These calculated values have been blurred a little, so none is exact

At the approximate HSE06 level, interstitially diffusing Cr in charge state +1 in litharge-type SnO (unpaired electrons: 3) (remark: If the spin changes on the way, to 5 unpaired electrons, the barrier in r2SCAN could be as low as 1.24 eV; If the spin changes on the way, to 5 unpaired electrons, the barrier in HSE06 could be as low as 1.06 eV) shows an activation energy for migration (within the (0 0 1) plane) of 1.77 eV.
At the approximate HSE06 level, a V_Zn vacancy in zinc-blende ZnSe (F-43m) shows a charge transition level (-1/-2) below the conduction band minimum of 1.67 eV.